At the ML-r²SCAN+rVV10 with HSE06 band edges level, CaCO$_3$(10−14) (calcite structure) covered by Cu(001) shows an n-type barrier height of 3.50 eV. According to ML-r²SCAN+rVV10 with HSE06 band edges, MgF$_2$(110) (rutile structure) covered by Cu(111) has an n-type barrier height of 3.00 eV. According to ML-r²SCAN+rVV10 with HSE06 band edges, AlN(11−20) (wurtzite structure) covered by Mo(110) has an n-type barrier height of 2.68 eV. At the ML-r²SCAN+rVV10 with HSE06 band edges level, ZrO$_2$(101) (tetragonal zirconia structure) covered by Mo(110) shows an n-type barrier height of 1.53 eV.